Estimated by a model fitted to DFT

Formula, Theory, Remark, Work of separation [J/m²]
B-type pentoxide-type Ta2O5(100) covered by Ca(001), estimated r2SCAN+rVV10, this method failed a lab check: a work of adhesion's change between two substrates, 1.74
Mg3NF3(100) (Pm-3m)/Cu2HgSiTe4(001) (I-42m), estimated r2SCAN+rVV10, -, 0.79
Zn(0001) (P63/mmc)/Ti2Se(110) (Pnnm), estimated r2SCAN+rVV10, -, 2.34
Pt3Si(11-1) (C2/m)/CrSb(0001) (P63/mmc), estimated r2SCAN+rVV10, -, 3.05
I4/mcm Ta2B(101) on Fm-3m ZrC(100), estimated r2SCAN+rVV10, -, 3.29
α-MoB-type MoB(112) covered by Ir(111), estimated r2SCAN+rVV10, "this method has passed no lab check, and failed one on pairs that react", 4.97
P42/mnm Ti2N(111) on Fm-3m PbTe(100), estimated r2SCAN+rVV10, this method failed a lab check: work of separation, 2.03
pseudobrookite-type Ta3N5(110) covered by Au(111), estimated r2SCAN+rVV10, this method failed its lab check, 0.97
HfS2(0001) (P-3m1)/Ag2O3(010) (Fdd2), estimated r2SCAN+rVV10, -, 1.03
NbSe2(0001) (P63/mmc)/Ta2GaC(0001) (P63/mmc), estimated r2SCAN+rVV10, -, 2.41
Nb2B3(010) (Cmcm)/Ta3Al2C(100) (P4132), estimated r2SCAN+rVV10, -, 5.09
I4/mmm WSi2(110) on Cmcm TaB(010), estimated r2SCAN+rVV10, -, 5.08